Surrogate-model predictions for materials that may not exist:

## TiSi2P2SeS (space group Pnma, orthorhombic)
ML-r²SCAN results
shear modulus G: 20.0 GPa